## orthorhombic BiErO₃ (space group Pnma), V_O migration, ion charge: -2, path: the easiest
ML-r2SCAN on a learned potential's paths results
migration energy ΔE_m: 0.61 eV

## orthorhombic W₂Cu₇Ga₁₆O₄ (space group I2₁2₁2₁), neutral Cu monovacancy (V_Cu), under copper-rich conditions
ML-r²SCAN results
defect formation energy: 0.48 eV

## tetragonal Sc₂GeSe (space group I4̄2d), (110) surface
ML-r²SCAN results
r2SCAN E_ad(H₂O): -0.87 eV

## monoclinic GaRh₂S₃ (space group Cc), neutral S monovacancy (V_S), under sulfur-rich conditions
ML-r²SCAN results
defect formation energy: 2.67 eV

## a-Zr₃₁.₁Hf₄.₆O₅₀.₂N₁₄.₁
ML-r2SCAN with HSE06's shift results
remark: a learned potential made the glass; this method failed a lab check
predicted band gap energy by the Tauc method: 3.58 eV

## Ni3Al on amorphous ZrO2
ML-r²SCAN results
remark: a learned potential made the glass
W_sep (unrelaxed): 2.04 J m⁻²

## SrSnO3/K0.5Na0.5TaO3 on BaHf0.25Ti0.75O3(001)
an ML model of a dielectric-dependent hybrid + spin-orbit coupling results
remark: this method failed a lab check
conduction band offset of K₀.₅Na₀.₅TaO₃ with respect to SrSnO₃: -0.04 eV

## amorphous ZrO₂–IrMg interface, with 4.5 O/nm² at the interface
ML-r²SCAN results
remark: a learned potential made the glass; this method failed a lab check
effective work function of the metal on the dielectric: 3.96 eV

## orthorhombic GaSc₄S₂ (space group Cmcm)
ML-r²SCAN results
electrical resistivity at 300 K: 85 uOhm cm

## orthorhombic In₉Ni₄Mg₁₁ (space group Cmmm)
ML-r²SCAN results
shear elastic modulus: 28.3 GPa

## largely disordered CrCd on amorphous Al2O3 with 7 O/nm² between them
ML-r²SCAN results
remark: a learned potential made the glass
W_sep (unrelaxed): 2.23 J m⁻²

## AlAs₀.₄₃₇₅P₀.₅₆₂₅/Al₀.₅Ga₀.₅As₀.₁₂₅P₀.₈₇₅ heterostructure, (001) orientation, at the in-plane lattice constant of GaAs
ML-HSE06 + spin-orbit coupling results
remark: this method failed a lab check
conduction band offset of Al₀.₅Ga₀.₅As₀.₁₂₅P₀.₈₇₅ with respect to AlAs₀.₄₃₇₅P₀.₅₆₂₅: 0.09 eV

## LaNi2Si (space group R-3m), Ni and Si on each other's sites, charge: 0
ML-r²SCAN results
antisite pair formation energy (nearby sites): 1.51 eV

## tetragonal CuSrSb₂O₅ (space group P4̄2m), neutral O monovacancy (V_O), under oxygen-rich conditions
ML-r²SCAN results
defect formation energy: 2.73 eV

## LaH₂ contact to AlN (0001)
ML-r2SCAN with HSE06 band edges results
remark: this method failed a lab check
Schottky barrier Φ_n: 1.15 eV

## hexagonal AlZnIr (space group P6₃/mmc)
ML-r²SCAN results
compression modulus: 185 GPa